Estimated by a model fitted to DFT

orthorhombic Sr₂Nb₂O₇ (010) with a tetragonal PdHg (110) overlayer | surrogate r2SCAN+rVV10 (remark: this method failed a lab check: work of separation) | work of separation W_sep 0.47 J m⁻²
Pm-3m YB6(111) on P21/c MoO2(10-1) | surrogate r2SCAN+rVV10 | work of separation W_sep 2.23 J m⁻²
rhombohedral Sb (0001) with a cubic YPt₃ (111) overlayer | surrogate r2SCAN+rVV10 | work of separation W_sep 1.67 J m⁻²
R-3m PtCoO2(01-12) on F-43m GaAs(110) | surrogate r2SCAN+rVV10 (remark: this method failed a lab check: work of separation) | work of separation W_sep 0.99 J m⁻²
tetragonal ZnGa₂Te₄ (100) with a rhombohedral Ti₈C₅ (011̄2) overlayer | surrogate r2SCAN+rVV10 (remark: this method failed a lab check: work of separation) | work of separation W_sep 1.61 J m⁻²
cubic CdS (100) with a cubic BaZrO₃ (100) overlayer | surrogate r2SCAN+rVV10 | work of separation W_sep 1.11 J m⁻²
Fdd2 Sr3P4(010) on P3121 GeO2(10-10) | surrogate r2SCAN+rVV10 | work of separation W_sep 2.06 J m⁻²
hexagonal Ta₄AlC₃ (0001) with a monoclinic MoO₂ (010) overlayer | surrogate r2SCAN+rVV10 | work of separation W_sep 3.81 J m⁻²
orthorhombic BaI₂ (101) with a rhombohedral TlBiS₂ (0001) overlayer | surrogate r2SCAN+rVV10 | work of separation W_sep 0.25 J m⁻²
orthorhombic BaSiN₂ (010) with a perovskite YScO₃ (001) overlayer | surrogate r2SCAN+rVV10 | work of separation W_sep 0.55 J m⁻²
cubic CaS (100) with a rock-salt HoAs (100) overlayer | surrogate r2SCAN+rVV10 (remark: this method failed a lab check: work of separation) | work of separation W_sep 1.38 J m⁻²
cubic PbTe (100) with a hexagonal CdSe (112̄0) overlayer | surrogate r2SCAN+rVV10 | work of separation W_sep 0.29 J m⁻²
Pm-3m YbIn(100) on Cc Ga2Se3(010) | surrogate r2SCAN+rVV10 (remark: this method failed a lab check: work of separation) | work of separation W_sep 2.13 J m⁻²
cubic SrF₂ (111) with a hexagonal Ta₂AlC (0001) overlayer | surrogate r2SCAN+rVV10 (remark: this method failed a lab check: work of separation) | work of separation W_sep 0.66 J m⁻²
Pm-3m HfRu(110) on I41/amd WB(001) | surrogate r2SCAN+rVV10 | work of separation W_sep 5.01 J m⁻²
fcc Rh (111) with a cubic TmMg (110) overlayer | surrogate r2SCAN+rVV10 | work of separation W_sep 4.45 J m⁻²
α-ThSiO₄ (110) with a hexagonal AlN (101̄0) overlayer | surrogate r2SCAN+rVV10 | work of separation W_sep 1.63 J m⁻²
cubic Xe (111) with a cubic TbHg (111) overlayer | surrogate r2SCAN+rVV10 (remark: this method failed a lab check: work of separation) | work of separation W_sep 0.45 J m⁻²
skutterudite IrAs₃ (110) with a cubic RbI (110) overlayer | surrogate r2SCAN+rVV10 | work of separation W_sep 0.55 J m⁻²
cubic InP (100) with a δ-UO₃ (110) overlayer | surrogate r2SCAN+rVV10 | work of separation W_sep 1.55 J m⁻²
tetragonal Si₃Ge (110) [diamond structure (100)] with a tetragonal AlInP₂ (001) [zincblende (100)] overlayer | surrogate r2SCAN+rVV10 | work of separation W_sep 3.12 J m⁻²
orthorhombic Mo₂C (101) with a hexagonal Nb₂GaC (0001) overlayer | surrogate r2SCAN+rVV10 | work of separation W_sep 4.92 J m⁻²
hexagonal CdSe (0001)A with an orthorhombic PbCl₂ (001) overlayer | surrogate r2SCAN+rVV10 | work of separation W_sep 0.65 J m⁻²
tetragonal Ba₃SiO₅ (110) with a rhombohedral B₁₃C₂ (011̄2) overlayer | surrogate r2SCAN+rVV10 (remark: this method failed a lab check: work of separation) | work of separation W_sep 2.46 J m⁻²